Estimated by a model fitted to DFT

Calculations on a complex of S in place of one C atom and S substituting for C in 4H-SiC (P63mc) with ML-predicted HSE06 (remark: shallow levels aren't counted) yield a transition level above valence band (+4/+2) of 1.51 eV.

Calculations on the nearest-neighbour configuration of Ba at a site normally held by Si and Zr at a site normally held by Si in α-quartz SiO2 with ML-estimated HSE06 yield a binding energy for all-neutral constituents of 1.15 eV.

With ML-estimated HSE06, we obtain for the 1NN complex of K at an interstitial site with the Mn_Ga substitutional defect in beta-Ga2O3 (C2/m) a binding energy (positive if they attract) (between neutral defects) of 2.03 eV.

Calculations on vacancy-mediated C_Se (V_Se partner) [0] in ZnSe (F-43m) (zinc-blende) with surrogate r2SCAN yield a migration enthalpy of 1.99 eV.

Calculations on F on O's site next to P on O's site in wurtzite ZnO (P63mc) with surrogate HSE06 (remark: shallow levels aren't counted) yield a +1/0 level relative to the VBM of 1.04 eV.

With ML-estimated HSE06, we obtain for Cl on O's site next to Fe on Al's site in α-Al2O3 (remark: shallow levels aren't counted) a transition level above valence band (+2/+1) of 0.74 eV.

Calculations on the Si-on-O substitution immediately neighbouring the Nb-on-Hf substitution in monoclinic HfO2 (P21/c) with estimated HSE06 (remark: shallow levels aren't counted) yield a transition level above valence band (-1/-2) of 4.68 eV.

With ML-estimated HSE06, we obtain for Fe substituting for Mo and an interstitial Mn atom on neighbouring sites in 2H-MoS2 (P63/mmc) a binding energy (positive if they attract) (between neutral defects) of 0.15 eV.

With ML-HSE06, we obtain for Hf occupying one Y site as a nearest neighbour of K substituting for Y in cubic Y2O3 (Ia-3) a binding energy (positive if they attract) (between neutral defects) of 4.56 eV.

With ML-estimated HSE06, we obtain for interstitial Na next to interstitial Na in diamond cubic Si a binding energy (Fermi level at the valence band's top) of -0.36 eV.

Calculations on the Mg_Zr substitutional defect and an extra Cu atom between lattice sites on neighbouring sites in m-ZrO2 with ML-estimated HSE06 (remark: shallow levels aren't counted) yield a thermodynamic charge transition level (0/-1) from the valence band of 3.01 eV.

With ML-estimated HSE06, we obtain for silicon in place of one oxygen atom next to a manganese interstitial in bixbyite In2O3 (remark: shallow levels aren't counted) a ε(+5/+3) above the valence band maximum of 1.19 eV.

With ML-estimated r2SCAN, we obtain for the -1 state of diffusing P interstitials in crystalline InGaZnO4, with Ga and Zn ordered in rows a migration barrier of 0.96 eV.

Calculations on one Na atom in an interstitial position and one Al atom in place of a host B atom side by side in bulk hexagonal BN with surrogate HSE06 yield a binding energy (positive if they attract) (between neutral defects) of 1.61 eV.

Calculations on Ca at a Si site beside Br on the N site in β-Si3N4 with estimated HSE06 yield a binding energy with pair and constituents neutral of 6.83 eV.

With ML-estimated HSE06, we obtain for interstitial Na and an interstitial N atom on neighbouring sites in diamond (remark: shallow levels aren't counted) a ε(+2/+1) referenced to the valence band edge of 0 eV.